Q: What does ML-HSE give for Fe substituting for Cu in hexagonal Ca2CuZn2P3 (space group #194) (remark: further charges may be stable)?
A: The transition level below conduction band (+1/0) is 0.63 eV.

Task: estimate the ML-r²SCAN result for Na6Sb3As3Au2 (space group C2/m).
Answer: absorption of a small sphere in water (400 to 700 nm) 11.3 μm²/μm³

Task: estimate the ML-r2SCAN+rVV10 result for SnPo (space group Pnma).
Answer: highest phonon frequency 135 cm-1

Task: estimate the ML-r²SCAN result for tetragonal Na2Sr4Mg4Sc3Ag2 (space group #123).
Answer: least unscreened plasma energy over polarisations 1.72 eV

Q: What does ML-r²SCAN give for orthorhombic CaYLiTe2S (space group #63)?
A: The mean longitudinal polar phonon is 27.1 meV.

Task: estimate the ML-r²SCAN result for trigonal Cr2Zn9Ge3 (space group #164).
Answer: mean sound speed 2.77 km/s

Q: What does ML-r²SCAN give for Nb3Se5 (space group P1)?
A: The resistivity times mean free path along worst axis is 602 ×10⁻¹⁶ Ω m².

Task: estimate the ML-r²SCAN result for tetragonal BaY4Al5 (space group #123).
Answer: cohesive energy 4.01 eV/atom